Estimated by a model fitted to DFT

Bi₂Ir₂O₇(111) (Fd3̄m) grown on Sr₂NI(0001) (R3̄m)
functional: estimated r2SCAN+rVV10
remark: this method failed a lab check: work of separation
work of separation: 0.3 J/m2

HfSi(210) with a Pb(001) overlayer
functional: estimated r2SCAN+rVV10
remark: this method has passed no lab check, and failed one on pairs that react
work of separation: 1.28 J/m2